ML estimates for materials that may not exist (not simulated directly).

## cubic VH₂(111)/orthorhombic ZrGeTe₄(010) interface, coincidence cell 2
ML-r²SCAN+rVV10 results
remark: this method failed a lab check
work of separation: 0.4 J/m²

## orthorhombic ScNbZn₈Au₂ (space group C222₁)
ML-r²SCAN results
resistivity at 300 K: 37 μΩ cm

## glassy Ge₀.₂₁Te₀.₅₈Se₀.₂₁
ML-r²SCAN+rVV10 results
remark: a learned potential made the glass
Young's modulus: 18 GPa

## amorphous TbSmO3 on Ge
ML-r²SCAN with hybrid band edges results
remark: a learned potential made the glass; this method failed a lab check; 4f levels left out
electron barrier: 2.4 eV

## monoclinic RbIn₂UCl₈ (space group P2/m)
ML-r²SCAN+rVV10 results
mean electron mass: 12 electron masses

## amorphous SiO₂/HfO₂ interface modified by an oxide layer of 75 at.% Sn and 25 at.% Zr on a cation basis
ML-r²SCAN results
remark: a learned potential made the glass; this method failed a lab check; the HfO2 is largely crystalline
threshold shift: -0.06 V

## glassy Hf₀.₂₂Se₀.₁₄S₀.₆₄
ML-r²SCAN with HSE06's shift results
remark: a learned potential made the glass; this method failed a lab check
estimated Tauc gap: 2.2 eV

## trigonal Cr₃Co₂Mo₆O₂₀ (space group P3), (101̄0) face, from the bulk band edges
ML-HSE results
ionization potential: 6.2 eV

## cubic ErHg₂Ga (space group Fm3̄m)
ML-r²SCAN results
remark: 4f levels left out
estimated band gap: 0.0 eV

## F-43m GaAs(110) on P6/mmm YGa2(10-11)
ML-r²SCAN+rVV10 results
remark: this method failed a lab check
work of separation: 1.5 J/m²

## glassy Ga₀.₆₁Nb₀.₃₉O₁.₈₉
ML-r²SCAN+rVV10 results
remark: a learned potential made the glass
formation energy: -2.4 eV/atom

## CaSiAs2S6 (space group Cm), (100) surface, from the bulk band edges
ML-r²SCAN+rVV10 results
ionization potential: 6.1 eV